Approximate values from a learned model for possibly hypothetical materials (not first-principles results):

Formula & Space group & Method & Remark & Estimated least direct gap slope with log volume [eV] \\
\hline
O$_{10}$H$_{10}$Br$_{8}$N$_{2}$Sn & P$\bar{1}$, No. 2 & ML-r2SCAN+rVV10 & - & 0.40 \\
Cu$_{2}$Ga$_{2}$O$_{5}$ & Pna2$_{1}$, No. 33 & ML-r2SCAN & - & -0.73 \\
ordered Zn$_{2}$Ge$_{0.125}$Si$_{0.875}$O$_{4}$ & I$\bar{4}$, No. 82 & ML-r2SCAN & - & -4.09 \\
LiFeF4 & I41/a & ML-r2SCAN & - & 0.18 \\
CuSc$_{3}$O$_{6}$ & P$\bar{3}$1m, No. 162 & ML-r2SCAN+rVV10 & - & -1.42 \\
C$_{16}$H$_{32}$O$_{4}$ & P$\bar{1}$, No. 2 & ML-r2SCAN & - & -0.85 \\
Bi2ScCrO6 & P21/c & ML-r2SCAN+U & - & -0.65 \\
Sr$_{2}$InSe$_{4}$ & P$\bar{1}$, No. 2 & ML-r2SCAN+rVV10 & - & 1.10 \\
Ba3Sr9La2H2O14 & Cmcm & ML-r2SCAN+rVV10 & - & 1.58 \\
Sr$_{4}$Nb$_{2}$In$_{5}$CuBrO$_{17}$ & C2, No. 5 & ML-r2SCAN & - & 0.13 \\
K8Ca2I9Br3 & P21/m & ML-r2SCAN+rVV10 & - & -1.64 \\
C$_{12}$I$_{10}$Na$_{2}$O$_{6}$ & C2/c, No. 15 & ML-r2SCAN+rVV10 & - & 0.87 \\
Ge$_{4}$H$_{6}$N$_{11}$AgO$_{2}$ & C2/c, No. 15 & ML-r2SCAN+rVV10 & - & -0.29 \\
PdGeS$_{3}$ & C2/m, No. 12 & ML-r2SCAN+rVV10 & - & 1.09 \\
herbertsmithite (Cu$_{3}$Zn(OH)$_{6}$Cl$_{2}$) & - & ML-r2SCAN & - & 0.16 \\
NaNbS$_{3}$ & Pnma, No. 62 & ML-r2SCAN & - & 1.29 \\
Ca$_{3}$ZrTi$_{2}$O$_{9}$ & Pmm2, No. 25 & ML-r2SCAN & - & -1.56 \\
SrYAuS$_{3}$ & Cmcm, No. 63 & ML-r2SCAN & - & -1.20 \\
CaCeO$_{3}$ & Imma, No. 74 & ML-r2SCAN & - & -1.91 \\
Ge$_{4}$OF$_{6}$ & P2$_{1}$2$_{1}$2$_{1}$, No. 19 & ML-r2SCAN & - & 1.25 \\
Nb$_{2}$Si$_{3}$Mo$_{3}$O$_{20}$ & P1, No. 1 & ML-r2SCAN & - & -1.01 \\
Pr$_{2}$WN$_{4}$ & Fddd, No. 70 & ML-r2SCAN & 4f levels left out & -0.11 \\
LiTeO$_{4}$ & Cccm, No. 66 & ML-r2SCAN & - & -0.28 \\
BaYBSe4 & P21/m & ML-r2SCAN+rVV10 & - & 1.29 \\
NaSr$_{2}$LaCdO$_{5}$ & C2/m, No. 12 & ML-r2SCAN & - & -4.54 \\
MgPtIrO$_{6}$ & P$\bar{3}$1c, No. 163 & ML-r2SCAN+U & - & 0.75 \\
Sc6Si10O29 & R-3m & ML-r2SCAN & - & -3.64 \\
Sr2Cu2FeAlS7 & Ima2 & ML-r2SCAN+U & - & 0.77 \\
CuCr3(TeO4)6 & R3 & ML-r2SCAN+U & - & -0.97 \\
BiCa$_{2}$VO$_{6}$ & Cmcm, No. 63 & ML-r2SCAN & - & 0.90 \\
CdBr2 & R-3m & ML-r2SCAN+rVV10 & - & 0.08 \\
DyFe3(ScO3)4 & P3121 & ML-r2SCAN+U & 4f levels left out & -0.05 \\